Estimates, from a fitted model

Table. ML-estimated heat conductivity [W/(m K)].
Ta2B2TeO11, 4.5
GdSbS2O, 1.8
Hf2NiTe4, 1.4
GaSi2HO6, 4.7
Ca3AlSb3, 1.5
TlEr0.95Sm0.05Se2, 1.0
Ca2B5HO10, 3.2
Cu2BPd8, 58